Output of a DFT surrogate for possibly hypothetical materials

## C22H24O16Pr2 (P-1)
ML-r2SCAN+rVV10 results
E_form: -0.82 eV/atom

## MnCrSb2O8 (Cmmm)
ML-r2SCAN+U results
E_form: -1.88 eV/atom

## rubidium indium diselenide (RbInSe2) (I-42d)
ML-HSE06 results
E_form: -1.02 eV/atom

## strontium carbide (SrC2) (C2/m)
ML-r²SCAN results
E_form: -0.11 eV/atom

## Al3PSe3 (Cm)
ML-r²SCAN results
E_form: -0.91 eV/atom

## Mg4ZnO5 (Cmcm)
ML-r²SCAN results
E_form: -2.69 eV/atom

## Ti3N2 (C2/m)
ML-r²SCAN results
E_form: -1.67 eV/atom

## Hf3TaMn2PdW4 (Imm2)
ML-r²SCAN results
E_form: -0.14 eV/atom

## Ti4TaCo5 (P4/mmm)
ML-r²SCAN results
E_form: -0.36 eV/atom

## Sn2OF3 (Pm)
ML-r²SCAN results
E_form: -2.21 eV/atom

## Hf20Ni11Sb6As8 (Cm)
ML-r2SCAN+rVV10 results
E_form: -0.82 eV/atom

## MgPd6Sb2 (P21/c)
ML-r²SCAN results
E_form: -0.47 eV/atom